# Estimates from a network trained on simulations for real and hypothetical materials (not calculations)

With ML-DFT-r2SCAN, we obtain for Ba2Sr4BAsSe2N8 (C2/c) a ΔEf of -1.19 eV/atom.

With ML-DFT-r2SCAN, we obtain for monoclinic Ca4Zn6Sn3O16 (P2_1/c) a ΔEf of -2.14 eV/atom.

With ML-r²SCAN+rVV10, we obtain for rhombohedral TlMgScTe3 (R3m) a ΔEf of -1.04 eV/atom.

Calculations on hexagonal TmPtP (P-6m2) with ML-DFT-r2SCAN yield a ΔEf of -1.50 eV/atom.